Machine-learning estimates, not calculations

ML-predicted HSE06 gives the nearest-neighbour configuration of an interstitial F atom and one Fe atom in place of a host Si atom in α-quartz SiO2 (remark: shallow levels aren't counted) a -1/-2 level below the conduction band minimum of 3.59 eV.

ML-estimated HSE06 gives the first-neighbour pair formed by interstitial Cu and a single Cd atom replacing Ga in beta-Ga2O3 (remark: shallow levels aren't counted) a E_C − ε(+2/+1) of 3.86 eV.

estimated HSE06 gives the complex formed by a Ni interstitial and a vanadium interstitial in zinc blende BN (remark: shallow levels aren't counted) a transition level below conduction band (+1/0) of 1.61 eV.

estimated HSE06 gives Sn on Hf's site next to interstitial Cr in HfO2 in Pca21 (remark: shallow levels aren't counted) a charge transition level (+4/+3) below the conduction band minimum of 4.77 eV.